# Neural-network predictions for real and hypothetical materials (not calculations)

amorphous AlCNH (atomic ratio Al:C:N:H = 18:54:20:8, 3.127 g/cm3) by ML-r2SCAN+rVV10 (remark: a learned potential made the glass) => ΔE_form -0.02 eV atom⁻¹
Sr(111) on CaF2(111) (fluorite structure) by ML-r2SCAN+rVV10 with HSE06 band edges => n-type SBH 1.58 eV
MgTaSnN3 (Pmn21, orthorhombic) by ML-hybrid DFT (HSE06) => predicted bandgap energy 1.49 eV
ScNiGa2/α-Ga2O3(0001) interface by ML-DFT (r2SCAN) => interface energy per unit area -1.81 J/m2
CaHgSbF (Pc, monoclinic) by ML-DFT (r2SCAN) (remark: without LO-TO splitting) => ω_max(Γ) 282 cm^-1
La2ScFeO6 (P21/c, monoclinic), N dopant on an O site (N_O) by ML-hybrid DFT (HSE06) (remark: further charges may be stable) => E(0/−1) - E_VBM 1.63 eV
Ni3Ag4As2PdO12 (I4/mmm, tetragonal), (101) facet by ML-DFT (r2SCAN) => γ_surf 0.97 J/m2
SiGe (Ge fraction 0.78125)–Al0.1875Ga0.8125As0.9375Sb0.0625 heterointerface grown on GaAs0.75P0.25(001) by ML-HSE06 + spin-orbit coupling (remark: this method failed a lab check) => valence band offset E_v(first layer) − E_v(second layer) 0.37 eV
KGd3O2NI3 (C2/m, monoclinic), K self-interstitial (K_i) by ML-DD-RSH-CAM (remark: further charges may be stable) => E(0/−1) - E_VBM 4.09 eV
amorphous SiO2/HfO2 with an oxide layer of 75% Ti and 25% Na by ML-DFT (r2SCAN) (remark: a learned potential made the glass; this method failed a lab check; the HfO2 is largely crystalline) => shift in threshold voltage -0.597 V
Sr5BaTe6 (C2/m, monoclinic) by ML-hybrid DFT (HSE06) => predicted bandgap energy 2.43 eV
P63/mmc MoSe2(0001) grown on Cm AlGa3N4(010) [wurtzite (11-20)] by ML-r2SCAN+rVV10 with HSE06 band edges => valence band offset E_v(film) − E_v(substrate) 1.09 eV
YCu5/Ga2AsSb(001) interface by ML-r2SCAN with HSE06 band edges (remark: this method failed a lab check) => n-type SBH -0.10 eV
amorphous GaTaSe (atomic ratio Ga:Ta:Se = 34:16:50) by ML-r2SCAN+rVV10 (remark: a learned potential made the glass) => ΔE_form -0.63 eV atom⁻¹
amorphous Ge–Y–Sr–O–N (24 at.% Ge, 11.1 at.% Y, 3.1 at.% Sr, 50.1 at.% O and 11.8 at.% N) by ML-hybrid DFT (HSE06) (remark: a learned potential made the glass) => predicted band gap E_g including band-tail states 3.97 eV
Sc5GaNi2P4Au3 (I-42m, tetragonal) by ML-r2SCAN+rVV10 => shear modulus G 57 GPa
RbLa(SO4)2 (P2/c, monoclinic) by ML-DFT (r2SCAN) => heat of formation -2.30 eV atom⁻¹
BaSrTa4Ti2O16 (P21, monoclinic) by ML-r2SCAN+U => shear modulus G 80 GPa
KRb8Na3Ga4As8 (P212121, orthorhombic) by ML-hybrid DFT (HSE06) => predicted bandgap energy 1.48 eV
F-43m ZnS(111)A/R-3m KLaO2(0001) interface by ML-r2SCAN+rVV10 (remark: this method failed a lab check) => work of interfacial separation 0.29 J/m2
Cu3SbSe4 (I-42m), (001) surface by ML-DFT (r2SCAN) => work function φ 5.02 eV
MgFe2I6Br2 (P-3, trigonal) by ML-r2SCAN+U+rVV10 => effective mass of electrons 8.7 m_e
Pd4ZnAl3 (R3, rhombohedral), (10-11) facet by ML-DFT (r2SCAN) => γ_surf 1.55 J/m2
ZrVSbF6 (P-31c, trigonal) by ML-r2SCAN+U => heat of formation -2.98 eV atom⁻¹
Pnma NiSi(011)/Pna21 MgSiN2(010) by ML-r2SCAN+rVV10 with HSE06 band edges (remark: this method failed a lab check) => n-type SBH 2.75 eV
P4/nmm BaHBr(001)/R-3c LaAlO3(01-12) interface, lattice match 3 by ML-r2SCAN+rVV10 (remark: this method failed a lab check) => work of interfacial separation 0.61 J/m2
Re(0001) in contact with NiSi2(110) by ML-r2SCAN+rVV10 (remark: this method failed a lab check) => work of separation (WoS) 4.20 J/m2
amorphous Ti–Zr–Hf–O (14.7 at.% Ti, 11.7 at.% Zr, 7 at.% Hf and 66.7 at.% O) by ML-r2SCAN with HSE06's shift (remark: a learned potential made the glass; this method failed a lab check) => predicted Tauc gap 4.25 eV
Sr2InRuO6 (P21/c, monoclinic), calculated at 300 K by ML-DFT (r2SCAN) => isotopically pure lattice thermal conductivity 3.8 W/(m·K)
ScHf4Se8 (R-3m, rhombohedral) by ML-DFT (r2SCAN) => bulk elastic modulus 57 GPa
I4/mmm Ca4P2O(001) grown on P4/nmm BaHI(001) by ML-r2SCAN+rVV10 with HSE06 band edges => valence band offset E_v(film) − E_v(substrate) 1.87 eV
C4H4N6S4Zn (P212121, orthorhombic) by ML-DFT (r2SCAN) => average linear thermal expansivity at T = 300 K 21.4 10⁻⁶/K